Surrogate-model predictions for materials that may not exist:

the amorphous HfO₂/Co₃Y interface was studied in ML-r2SCAN (remark: a learned potential made the glass), where its work of separation W_sep without relaxation equals 3.07 J/m^2.
Within ML-r2SCAN+rVV10 with HSE06 band edges, the Ru (0001) (P6₃/mmc)/MgTe (10-10) (P6₃mc) interface (remark: this method failed a lab check) is found to have an electron injection barrier of 1.48 eV.